Estimates, from a fitted model

Columns: ML-estimated lattice thermal conductivity [W/(m K)]; ML-estimated highest zone-centre phonon frequency [cm^-1]
Ca5In2Bi6: 0.9 184
TaCoGe: 14 313
VMg: 16 306
LuAlCl: 6.5 359
Rb2Sm2Sb2Se9: 0.75 241
La0.743Sb12Fe3.13Mn0.87: 1.3 248
Ca3.16Nd0.84Bi3 (I-43d, No. 220): 1.4 195
La2SiPd2: 2.3 259